{"formula": "zinc (Zn)", "sg": "No. 225", "case": "dilute Sr solute", "xc": "ML-DFT-r2SCAN", "solution enthalpy referenced to the pure solute element [eV]": 1.08}
{"formula": "ZrRu on AlGaSb2(110)", "xc": "ML-r²SCAN with HSE06 band edges", "remark": "this method failed a lab check", "Ec − EF at the interface [eV]": 0.36}
{"formula": "Zr5Pb3 on AlGaN2(000-1)", "xc": "ML-r²SCAN with HSE06 band edges", "remark": "this method failed a lab check", "Ec − EF at the interface [eV]": 1.52}
{"formula": "Nb4N5 on GaSb(001)", "xc": "ML-DFT-r2SCAN", "energy per unit interface area [J m⁻²]": 1.48}
{"formula": "Ca2MgSiF2", "sg": "P63/mmc", "xc": "ML-DFT-r2SCAN", "static εr": 20.6}
{"formula": "BaZn4InGaO8", "sg": "R3m", "xc": "ML-DFT-HSE06", "estimated energy band gap [eV]": 2.88}
{"formula": "Mn1 S3 Sn1", "sg": "No. 148", "xc": "ML-r²SCAN, without spin-orbit coupling, over all directions", "electron band mass [mₑ]": 0.49}
{"formula": "N2 Ti2 V1 Zn1", "sg": "No. 194", "xc": "ML-DFT-r2SCAN", "E_f [eV atom⁻¹]": -1.26}
{"formula": "Hf2 Se5", "sg": "No. 12", "xc": "ML-r²SCAN+rVV10", "estimated energy band gap [eV]": 0.65}
{"formula": "Pt3Sn (111)–MgB2 (10−11) (aluminium diboride structure) interface", "xc": "ML-r²SCAN+rVV10", "remark": "this method failed a lab check", "work of separation W_sep [J m⁻²]": 3.20}
{"formula": "Bi1 Ge7 Mn1 Nb15 O48", "sg": "No. 1", "xc": "ML-DFT-r2SCAN", "E_f [eV atom⁻¹]": -2.48}
{"formula": "AgCuGaBS4", "sg": "P2221", "case": "As on S's site", "xc": "an ML model of the study of a defect (r²SCAN+rVV10, against HSE06's band edges, with one trapped carrier's self-interaction removed)", "remark": "further charges may be stable", "defect formation energy at mid-gap under the most favorable growth conditions [eV]": 0.83}
{"formula": "BiGaO3", "sg": "Pnma", "case": "(100) surface, from the bulk band edges", "xc": "ML-DFT-r2SCAN", "ionization potential (IP) [eV]": 6.22}
{"formula": "Ba1 Fe1 H8 Na1 Sr1", "sg": "No. 15", "xc": "ML-DFT-HSE06", "optical permittivity ε_opt": 3.56}
{"formula": "junction between ZnMgS (Zn fraction 0.375) and AlGaAs (Al fraction 0.625) on a (001) In0.375Al0.625As substrate", "xc": "ML-HSE06 + spin-orbit coupling", "remark": "this method failed a lab check", "conduction band discontinuity ΔEc (positive if higher in Al0.625Ga0.375As) [eV]": 0.01}
{"formula": "Ba2 Pt2 Si1", "sg": "No. 15", "case": "Pt and Si on each other's sites, charge: 0", "xc": "ML-DFT-r2SCAN", "energy cost of swapping two nearby atoms [eV]": 1.75}
{"formula": "H2 K1 Mg2 Na1 O10 Si4(110) surface", "sg": "No. 12", "xc": "ML-DFT-PBEsol", "ionization potential (IP) [eV]": 5.79}
{"formula": "junction between β-Al0.25In0.25Ga1.5O3 and β-(In0.125Ga0.875)2O3 on a (−201) β-Al1.5In0.5O3 substrate", "xc": "an ML model of a dielectric-dependent hybrid + spin-orbit coupling", "remark": "this method failed a lab check", "conduction band discontinuity ΔEc (positive if higher in β-In0.25Ga1.75O3) [eV]": -0.15}
{"formula": "C1 Ca2 Hf4 N1", "sg": "No. 164", "case": "neutral vacant N site, nitrogen-rich environment", "xc": "ML-DFT-r2SCAN", "formation enthalpy [eV]": 4.37}
{"formula": "Ag1 Li1 Sc2 Te4", "sg": "No. 160", "case": "temperature: 300", "xc": "ML-DFT-r2SCAN", "κL (avg., isotopically pure, 300 K, r2SCAN-BTE) [W/(m K)]": 1.38}
{"formula": "As2 Pb1", "sg": "No. 14", "case": "Pb_i migration, path: the easiest", "xc": "ML-r²SCAN on a learned potential's paths", "diffusion energy barrier [eV]": 0.33}
{"formula": "Bi1 In3 Te4(100) surface", "sg": "No. 71", "xc": "ML-r²SCAN+rVV10", "vacuum work function [eV]": 4.44}
{"formula": "Br6 Rb1 W1", "sg": "No. 8", "xc": "ML-DFT-r2SCAN", "E_f [eV atom⁻¹]": -0.94}
{"formula": "cubic GaAs (100) covered by trigonal Ge2As2Te5 (0001), lattice match 2", "xc": "ML-r²SCAN+rVV10 with HSE06 band edges", "valence band discontinuity ΔEv (positive if higher in Ge2As2Te5) [eV]": -0.35}
{"formula": "Cr2 Ir2 Mn1 O12 Pt1", "sg": "No. 62", "xc": "ML-r²SCAN+U", "shear modulus G [GPa]": 103}
{"formula": "Ti2Rh3Mg2", "sg": "R-3m", "xc": "ML-DFT-r2SCAN", "incompressibility [GPa]": 126}
{"formula": "Be1 Ta4 Ti1(001) surface", "sg": "No. 124", "xc": "ML-DFT-r2SCAN", "CO adsorption energy (r2SCAN) [eV]": -3.74}
{"formula": "LiCu3Bi2N4", "sg": "Imma", "xc": "ML-DFT-r2SCAN", "shear modulus G [GPa]": 24.8}
{"formula": "CuAu (101)–HfO2 (210) (polar orthorhombic hafnia structure) interface", "xc": "ML-r²SCAN+rVV10 with HSE06 band edges", "Ec − EF at the interface [eV]": 2.97}
{"formula": "Ni1 O4 S3 W1 Zn3", "sg": "No. 4", "xc": "ML-DFT-r2SCAN", "electronic dielectric permittivity εel (r2SCAN meta-GGA)": 5.51}
{"formula": "BaSrMgAs2", "sg": "Cmc21", "xc": "ML-r²SCAN+rVV10", "effective mass (holes) [mₑ]": 0.61}
{"formula": "Ca2(O2)F2", "sg": "C2/m", "xc": "ML-DFT-r2SCAN", "static εr": 7.3}